{"compound": "ZnSe/AlAs0.4375Sb0.5625 on CdS0.625Te0.375(110)", "method": "ML-HSE06+SOC", "remark": "this method failed a lab check", "ΔE_v (ZnSe relative to AlAs0.4375Sb0.5625) [eV]": -0.8}
{"compound": "NiPtPd4 intermetallic", "space_group": "No. 164", "method": "ML-r²SCAN", "ħω_p [eV]": 6.2}